ML-r2SCAN with HSE06 band edges predicts that the PdBi2/3C-SiC(110) interface (remark: this method failed a lab check) has an n-type SBH of 0.66 eV.